Ba3Ga3Si (space group C2/m) | ML-DFT-r2SCAN | highest plasma frequency: 3.0 eV
Sn(OH)Br (space group #144) | ML-DFT-r2SCAN | electron mass (along c): 0.8 m_e
SrHg3GeAs8 (space group #4), neutral As vacancy defect (Vac(As)), As-rich regime | ML-DFT-r2SCAN | change of net moment: 0.9 μB
TaW2Mo3 (space group #123) | ML-DFT-r2SCAN | reflectance (633 nm): 58 %